Machine-learning estimates, not calculations

compound; functional; remark; work of separation [J m-2]
CdCN2(01-12) (R-3m) with a PtTe(0001) (R-3m) overlayer; surrogate r²SCAN+rVV10; this method failed a lab check: work of separation; 0.45
Im-3m Ta(110) on Pnma GeS(001); surrogate r²SCAN+rVV10; this method failed a lab check: work of separation; 2.51
TiSi2(111) (Fddd) with a Pd3Te2(010) (Cmcm) overlayer; surrogate r²SCAN+rVV10; -; 2.26
SrPd5(10-10) (P6/mmm) with a Nb3Se4(11-20) (P6_3/m) overlayer; surrogate r²SCAN+rVV10; -; 1.81
KCl(110) (Fm-3m) with a GeO2(110) (P4_2/mnm) overlayer; surrogate r²SCAN+rVV10; -; 0.72
KI(110) (Fm-3m) with a MnS(100) (Fm-3m) overlayer; surrogate r²SCAN+rVV10; -; 0.32
film of Tl(0001) on NiSi2(110); surrogate r²SCAN+rVV10; this method has passed no lab check, and failed one on pairs that react; 1.22
CoPt(001) (P4/mmm) with a ScS(100) (Fm-3m) overlayer; surrogate r²SCAN+rVV10; -; 2.6
Mg2Sn(111) (Fm-3m) with a SmRh(111) (Pm-3m) overlayer; surrogate r²SCAN+rVV10; this method failed a lab check: work of separation; 2.43
SrCO3(101) (Pnma) with a Ru5Si3(010) (Pbam) overlayer; surrogate r²SCAN+rVV10; this method failed a lab check: work of separation; 0.72
Pm-3m VIr3(100) on F-43m CdSe(100); surrogate r²SCAN+rVV10; this method failed a lab check: work of separation; 2.94
SnSe(111) (Cmcm) with a TbZn(110) (Pm-3m) overlayer; surrogate r²SCAN+rVV10; this method failed a lab check: work of separation; 1.7